Surrogate-model predictions

ML-predicted HSE06 predicts that C on O's site next to O on Al's site in alpha-Al2O3 [R-3c] has a reaction energy gain for C_O(-1) + O_Al(-1) → C_O–O_Al(-2) of 3.05 eV. ML-estimated HSE06 predicts that the P_Si-Li_i complex in c-Si has a neutral binding energy of -0.01 eV. ML-estimated HSE06 predicts that a single Al atom replacing Ge directly beside the Co interstitial in diamond-cubic Ge has a charge-neutral pair binding energy of 1.24 eV. ML-predicted HSE06 gives manganese in place of one yttrium atom beside a F_O substitution in bixbyite Y2O3 (remark: shallow levels aren't counted) a transition level above valence band (0/-1) of 4.97 eV. ML-estimated HSE06 predicts that Be on Hf's site next to interstitial N in ferroelectric orthorhombic HfO2 has a fixed-charge binding energy (q = +1) of 3.3 eV. ML-estimated HSE06 predicts that Ni occupying one Ga site in the first coordination shell of substitutional Mg on the Ga site in wurtzite GaN (remark: shallow levels aren't counted) has an energy of the 0/-1 transition above the valence band top of 0.6 eV. ML-predicted r2SCAN predicts that Y migration by the vacancy mechanism in ZnO [P63mc] (wurtzite, on Zn's site, paired with a vacancy of Zn, charge -1) has a rate-limiting migration barrier of 1.42 eV. surrogate HSE06 gives Sc on Ga's site next to Sc on Ga's site in zinc-blende GaAs a reaction energy gain for Sc_Ga(0) + Sc_Ga(0) → Sc_Ga–Sc_Ga(0) of 0 eV. ML-HSE06 gives interstitial H next to a N_i interstitial in monoclinic ZrO2 [P21/c] (remark: shallow levels aren't counted) a ε(-1/-3) referenced to the valence band edge of 4.64 eV. ML-predicted HSE06 predicts that a complex of Mn on the Cd site and a Fe atom at an interstitial site in zinc-blende CdTe [F-43m] has a pair binding energy (Mn_Cd(0) + Fe_i(+1) → Mn_Cd–Fe_i(+1)) of 0.48 eV. ML-HSE06 predicts that a Hf_Si substitution beside B substituting for Si in α-quartz SiO2 has a binding energy (positive if they attract) (B_Si(0) + Hf_Si(0) → B_Si–Hf_Si(0)) of 0.52 eV. ML-estimated HSE06 predicts that the first-neighbour pair formed by one La atom in place of a host Hf atom and substitutional C on the Hf site in HfSiO4 [I41/amd] has a binding energy of the complex formed via C_Hf(+1) + La_Hf(0) → C_Hf–La_Hf(+1) of 1.24 eV. ML-predicted r2SCAN predicts that interstitial N atoms carrying total charge +1 in In2O3 (bixbyite) has a migration barrier of 1.54 eV. estimated HSE06 predicts that Se on S's site next to interstitial S in 2H-MoS2 has a complex binding energy, Se_S(0) + S_i(+2) → Se_S–S_i(+2) of -0.04 eV. ML-predicted HSE06 predicts that interstitial C next to interstitial H in fluorite CeO2 has a charge-conserving binding energy for C_i(+4) + H_i(+1) → C_i–H_i(+5) of -0.13 eV. ML-r2SCAN predicts that C atom at an interstitial site, q = 0 in GeO2 (α-quartz) has a migration enthalpy of 2.17 eV.